Surrogate-model predictions

ML-predicted HSE06 gives Si at the O position complexed with Zr at the Al position in alpha-Al2O3 (R-3c) (remark: shallow levels aren't counted) a (7+/5+) defect level above the top of the valence band of 1.07 eV.